Predictions of a model fitted to DFT for real and hypothetical materials (not first-principles results)

amorphous 48CaO–37.7ZnO–14.3Al2O3 (mol%) / ML-DFT (r2SCAN) (remark: a learned potential made the glass) / static dielectric constant 11.7
amorphous W90Ti10 oxide / ML-DFT (r2SCAN) (remark: a learned potential made the glass) / static dielectric constant 12.7
amorphous 71.1P2O5–24.6TiO2–4.4Ga2O3 (mol%) / ML-DFT (r2SCAN) (remark: a learned potential made the glass) / static dielectric constant 7.01
amorphous B75H15Ni10 (mass density 2.744 g cm⁻³) / ML-DFT (r2SCAN) (remark: a learned potential made the glass) / static dielectric constant 17.0
amorphous Si81Ca19 oxynitride with 13% N / ML-DFT (r2SCAN) (remark: a learned potential made the glass) / static dielectric constant 6.25
amorphous Ge44S28Te28 / ML-DFT (r2SCAN) (remark: a learned potential made the glass) / static dielectric constant 20.8
amorphous 59.2HfO2–21.1Al2O3–19.7Nb2O5 (mol%) / ML-DFT (r2SCAN) (remark: a learned potential made the glass) / static dielectric constant 16.9
amorphous 67Y2O3–21Lu2O3–12Ga2O3 (mol%) / ML-DFT (r2SCAN) (remark: a learned potential made the glass) / static dielectric constant 17.0